| Formula | Theory | Remark | Result |
|---|---|---|---|
| film of trigonal La2O2Se(0001) on trigonal CaCd2P2(0001) | ML-r2SCAN+rVV10 with HSE06 band edges | - | valence band offset Ev(La2O2Se) − Ev(CaCd2P2) -1.3 eV |
| F-43m InAs(110) on P42/mnm TiO2(110), fit 2 | ML-r2SCAN+rVV10 with HSE06 band edges | - | valence band offset Ev(InAs) − Ev(TiO2) 2.5 eV |
| film of orthorhombic Ca3VN3(010) on orthorhombic LaYO3(110) | ML-r2SCAN+rVV10 with HSE06 band edges | - | valence band offset Ev(Ca3VN3) − Ev(LaYO3) 2.8 eV |
| film of tetragonal AgIn5Se8(001) on orthorhombic Bi2S3(100) | ML-r2SCAN+rVV10 with HSE06 band edges | - | valence band offset Ev(AgIn5Se8) − Ev(Bi2S3) 0.3 eV |
| I-42m Cu2HgGeS4(110) on Pmn21 Cu3PSe4(110) | ML-r2SCAN+rVV10 with HSE06 band edges | - | valence band offset Ev(Cu2HgGeS4) − Ev(Cu3PSe4) -0.4 eV |
| film of tetragonal BaS3(100) on orthorhombic Bi2TeO5(100) | ML-r2SCAN+rVV10 with HSE06 band edges | - | valence band offset Ev(BaS3) − Ev(Bi2TeO5) 0.8 eV |
| I4/m XeIF7(110) on I-4 Cu2ZnSnS4(001), fit 2 | ML-r2SCAN+rVV10 with HSE06 band edges | - | valence band offset Ev(XeIF7) − Ev(Cu2ZnSnS4) -2.5 eV |
| P63mc AlN(10-10) on Ibam SiSe2(110), fit 2 | ML-r2SCAN+rVV10 with HSE06 band edges | - | valence band offset Ev(AlN) − Ev(SiSe2) 0.0 eV |
| Fm-3m Na2Se(111) on C2/c Ta2O5(100) | ML-r2SCAN+rVV10 with HSE06 band edges | - | valence band offset Ev(Na2Se) − Ev(Ta2O5) 3.1 eV |
| P4/nmm BaHBr(001) on P42/mnm GeO2(100) | ML-r2SCAN+rVV10 with HSE06 band edges | - | valence band offset Ev(BaHBr) − Ev(GeO2) 2.9 eV |
| film of cubic BaSnO3(100) on cubic InP(110) | ML-r2SCAN+rVV10 with HSE06 band edges | - | valence band offset Ev(BaSnO3) − Ev(InP) -1.9 eV |
| film of cubic CaSe(100) on PbFCl-type LaSF(001) | ML-r2SCAN+rVV10 with HSE06 band edges | - | valence band offset Ev(CaSe) − Ev(LaSF) 1.1 eV |
| film of ferroelectric orthorhombic HfO2(210) on tetragonal Zr3GeO8(001) | ML-r2SCAN+rVV10 with HSE06 band edges | - | valence band offset Ev(HfO2) − Ev(Zr3GeO8) 0.5 eV |
| film of hexagonal GaN(10-10) on monoclinic Ta2O5(110), lattice match 2 | ML-r2SCAN+rVV10 with HSE06 band edges | - | valence band offset Ev(GaN) − Ev(Ta2O5) 1.4 eV |
| film of tetragonal RbAgO(110) on cubic CdTe(111)B, lattice match 3 | ML-r2SCAN+rVV10 with HSE06 band edges | - | valence band offset Ev(RbAgO) − Ev(CdTe) -0.7 eV |
| film of orthorhombic BaZnOS(010) on cubic SrZrO3(100), lattice match 3 | ML-r2SCAN+rVV10 with HSE06 band edges | - | valence band offset Ev(BaZnOS) − Ev(SrZrO3) 0.3 eV |
| F-43m GaAs(110) on Cm InGa3N4(010) [wurtzite (11-20)] | ML-r2SCAN+rVV10 with HSE06 band edges | - | valence band offset Ev(GaAs) − Ev(InGa3N4) 1.2 eV |
| film of monoclinic HfSe3(10-1) on defect chalcopyrite ZnIn2Se4(100) | ML-r2SCAN+rVV10 with HSE06 band edges | - | valence band offset Ev(HfSe3) − Ev(ZnIn2Se4) 1.2 eV |
| film of rhombohedral BaTiO3(11-20) on orthorhombic Sb2S3(100) | ML-r2SCAN+rVV10 with HSE06 band edges | - | valence band offset Ev(BaTiO3) − Ev(Sb2S3) -1.7 eV |
| film of ferroelectric orthorhombic HfO2(100) on cubic CaSe(100) | ML-r2SCAN+rVV10 with HSE06 band edges | - | valence band offset Ev(HfO2) − Ev(CaSe) -3.0 eV |
| film of triclinic HfZrO4(001) [baddeleyite (001)] on pyrochlore-type La2Zr2O7(110) | ML-r2SCAN+rVV10 with HSE06 band edges | - | valence band offset Ev(HfZrO4) − Ev(La2Zr2O7) -0.2 eV |
| film of tetragonal BaMoO4(001) on orthorhombic Bi2SiO5(100) | ML-r2SCAN+rVV10 with HSE06 band edges | - | valence band offset Ev(BaMoO4) − Ev(Bi2SiO5) -0.9 eV |
| film of cubic PbS(100) on monoclinic Y2Si2O7(110) | ML-r2SCAN+rVV10 with HSE06 band edges | - | valence band offset Ev(PbS) − Ev(Y2Si2O7) 3.3 eV |
| film of cubic BeS(110) on M'-type GdTaO4(001) | ML-r2SCAN+rVV10 with HSE06 band edges | 4f levels left out | valence band offset Ev(BeS) − Ev(GdTaO4) 2.3 eV |